Estimated by a model fitted to DFT

* ZnTe, Sn(Zn) diffusing via V(Zn) with charge -2, zinc-blende: ML-estimated r2SCAN diffusion barrier 1.45 eV
* SiC in P63mc, substitutional Co on the C sublattice diffusing with a C vacancy carrying total charge 0, 4H: surrogate r2SCAN migration barrier 3.83 eV
* zinc-blende GaP, vacancy-assisted C on P sites (with V_P) in the +2 charge state: ML-r2SCAN activation energy for migration 2.55 eV
* wurtzite BeO, W_Be + V_Be complex [-2]: ML-r2SCAN migration barrier 2.58 eV